Machine-learning estimates, not calculations

1. polar orthorhombic HfO2, Ni_Hf-Zr_Hf pair: ML-estimated HSE06 (remark: shallow levels aren't counted) ε(0/-1) above the valence band maximum 1.59 eV
2. silicon, Cr_i interstitial paired with an extra, interstitial Fe atom: estimated HSE06 (remark: shallow levels aren't counted) position of the +2/+1 level above the VBM 0.43 eV
3. 4H-SiC, nearest-neighbour configuration of a single C interstitial and interstitial Ni: ML-predicted HSE06 (remark: shallow levels aren't counted) ε(0/-1) − E_V 2.55 eV
4. wurtzite GaN, Mn-on-Ga substitution directly beside the Mn-on-Ga substitution: surrogate HSE06 binding energy at E_F = the conduction band's bottom -0.23 eV